Estimates, from a fitted model

compound | ML-estimated formation energy [eV/atom]
NdKCl₄: -2.6
PtY₃O₇: -3.0
Tc₂Li₂NaIO₁₂: -1.4
Ir2TiBi: -0.37
NiCeSeS₂: -1.4
SrH₄SO₆: -1.7
ReFe: -0.01
Ga₃Be₂: -0.02